Na4Bi2AsP (P2/m)
functional: ML-r2SCAN+rVV10
cohesive energy per atom: 2.46 eV atom⁻¹

Ni3Ti2Zn (P4/mmm, #123)
functional: ML-r2SCAN
cohesive energy per atom: 4.47 eV atom⁻¹

MnMoO6Pd (P4_2nm, #102)
functional: ML-r2SCAN
cohesive energy per atom: 4.88 eV atom⁻¹

CaGe4Rh6 (P-6m2, #187)
functional: ML-r2SCAN
cohesive energy per atom: 5.30 eV atom⁻¹

FNbO4Sn (Cc, #9)
functional: ML-r2SCAN
cohesive energy per atom: 5.65 eV atom⁻¹

CeIn4Pd2 (P-62m, #189)
functional: ML-r2SCAN
cohesive energy per atom: 3.78 eV atom⁻¹

GeU6 (P4/nmm, #129)
functional: ML-r2SCAN
cohesive energy per atom: 5.37 eV atom⁻¹

Cl7Ga2In (Pna2_1, #33)
functional: ML-r2SCAN+rVV10
cohesive energy per atom: 3.17 eV atom⁻¹

CsK2Se4Tc (I-42m, #121)
functional: ML-r2SCAN
cohesive energy per atom: 3.27 eV atom⁻¹

Hf3In2Ti2 (R-3m, #166)
functional: ML-r2SCAN
cohesive energy per atom: 4.93 eV atom⁻¹

H16N4O2P18S (P1, #1)
functional: ML-r2SCAN+rVV10
cohesive energy per atom: 3.53 eV atom⁻¹

AcBa2Cu3O7 (P4mm, #99)
functional: ML-r2SCAN
cohesive energy per atom: 5.05 eV atom⁻¹

Ag9Ga9Pt7Rh3 (Pm, #6)
functional: ML-r2SCAN
cohesive energy per atom: 4.20 eV atom⁻¹

As6K9Li4O17Rb3 (P2, #3)
functional: ML-r2SCAN
cohesive energy per atom: 3.86 eV atom⁻¹

AsCa4Ga5 (Pm, #6)
functional: ML-r2SCAN
cohesive energy per atom: 3.26 eV atom⁻¹

Eu6Lu3O18RhTa2 (P2_1/c, #14)
functional: ML-r2SCAN
cohesive energy per atom: 6.54 eV atom⁻¹